Formula & Symmetry & Case & Method & Remark & Result \\
\hline
GaInGeTe & Cc, #9 & - & ML-r2SCAN+rVV10 & - & κ$_L$ (avg., isotopically pure, 300 K, r2SCAN-BTE) 6.5 W m-1 K-1 \\
Rb$_4$RhO$_4$ & I4/m, #87 & (310) slab, from the bulk band edges & ML-HSE06 hybrid DFT & - & VBM depth below vacuum 3.86 eV \\
RuRh$_6$Co$_3$ & P2$_1$/m, #11 & (010) slab & ML-RPBE & - & DFT-RPBE CO adsorption energy -1.72 eV \\
junction between β-Ga$_2$O$_3$ and β-(Al$_{0.75}$Ga$_{0.25}$)$_2$O$_3$ on a (010) β-Ga$_2$O$_3$ substrate & - & - & an ML model of a dielectric-dependent hybrid + SOC & this method failed a lab check & valence band offset E$_v$(first layer) − E$_v$(second layer) 0.13 eV \\
ordered Mg$_{0.75}$Zn$_{0.25}$Te & I$\bar{4}$2m, #121 & (102) slab, from the bulk band edges & ML-r2SCAN+rVV10 & - & VBM depth below vacuum 5.96 eV \\
a-Ga$_{0.7}$Al$_{0.3}$O$_{0.91}$N$_{0.39}$ deposited on InGaAs$_2$ & - & - & ML-r2SCAN with hybrid band edges & a learned potential made the glass; this method failed a lab check & CBO (insulator relative to the semiconductor) 1.13 eV \\
Sc$_3$Ti$_3$N$_5$ & R3m, #160 & - & ML-r2SCAN meta-GGA & - & Drude plasma frequency 2.91 eV \\
Li$_3$Cu$_2$F$_7$ & I4/mmm, #139 & - & ML-r2SCAN meta-GGA & - & estimated energy band gap 0.24 eV \\
MgIn$_2$SnAs$_4$ & I$\bar{4}$2m, #121 & point defect Sb$_{\mathrm{Sn}}$ & ML-r2SCAN+rVV10 with HSE06 band edges & further charges may be stable & charge-state transition level (0/+) referenced to the VBM 0.89 eV \\
SiRuCl6 & P-421m & (110) surface & an ML model of the study of adsorption in HSE06 (starting from r2SCAN's structures) & - & CO adsorption energy (HSE06) -1.63 eV \\
Ba$_5$La$_3$Zn$_3$TaO$_{15}$ & P6$_3$mc, #186 & - & ML-r2SCAN meta-GGA & - & shear elastic modulus 45.4 GPa \\
Pb$_2$BrF$_3$ & Cmcm, #63 & (172) slab, from the bulk band edges & ML-HSE06 hybrid DFT & - & VBM depth below vacuum 7.12 eV \\
Th$_2$BeCu$_2$ & I4/mmm, #139 & (101) slab & ML-RPBE & - & DFT-RPBE adsorption energy E$_{ads}$ of H -0.69 eV \\
Bi$_8$Ge$_5$SiO$_{24}$ & I$\bar{4}$, #82 & - & ML-r2SCAN+rVV10 & - & ΔH$_f$ -1.73 eV per atom \\
Cs$_2$TaSeBr$_5$ & Cc, #9 & - & ML-HSE06 hybrid DFT & - & estimated energy band gap 2.57 eV \\
tetragonal IrFe6CoAuPt & P4mm & (110) surface & ML-r2SCAN meta-GGA & - & specific surface energy 2.00 J m-2 \\